ML estimates for materials that may not exist (not calculations).

F<sub>3</sub>La in No. 176, sulfur atom occupying a fluorine lattice site (S<sub>F</sub>), in the growth that favours it most by ML-r²SCAN with HSE06 band edges (remark: further charges may be stable) => formation energy with Fermi level in mid gap 2.18 eV
TiAl (101) on zircon-structured ScPO<sub>4</sub> (100) by ML-r²SCAN+rVV10 with HSE06 band edges => electron barrier 1.76 eV